Machine-learning estimates, not calculations

ML-estimated r²SCAN+rVV10 gives P-421m BaS3(101) on R-3m Sr2NI(0001) a work of separation of 0.3 J/m².
ML-estimated r²SCAN+rVV10 predicts that a film of rhombohedral Ba3P2O8 (0001) on orthorhombic disilicon dinitride oxide (100) has a work of separation of 0.7 J/m².
ML-estimated r²SCAN+rVV10 gives a film of cubic scandium monoselenide (100) on orthorhombic iron diphosphide (101) (remark: this method failed a lab check: work of separation) a work of separation of 2.2 J/m².
ML-estimated r²SCAN+rVV10 predicts that a film of cubic praseodymium hexaboride (111) on orthorhombic strontium carbonate (001) (remark: this method failed a lab check: work of separation) has a work of separation of 0.8 J/m².